tetragonal Ce₆PtP₂Se₃ (P-42m) | ML-r²SCAN | crystallographic density Dx 6.92 g/cm³
Ir2Pd3 (R-3m) | ML-r²SCAN | crystallographic density Dx 16.1 g/cm³
Cd2(OH)3Br (Pnma) | ML-r²SCAN | crystallographic density Dx 4.75 g/cm³
BiNb3N6 (Cm) | ML-r²SCAN | crystallographic density Dx 7.01 g/cm³
tetragonal Ca₂GeBi (P4/mmm) | ML-r2SCAN+rVV10 | crystallographic density Dx 5.49 g/cm³
Ta4Hg2OBr (P-3m1) | ML-r²SCAN | crystallographic density Dx 13.3 g/cm³
tetragonal V₅Re₃ (P4/mmm) | ML-revTPSS | crystallographic density Dx 12.7 g/cm³
Hf3AlNb8 (P6/mmm) | ML-LDA | crystallographic density Dx 9.9 g/cm³